1. Zn12CuBr2Cl (P-4m2): ML-DFT-r2SCAN R(650 nm) 63 %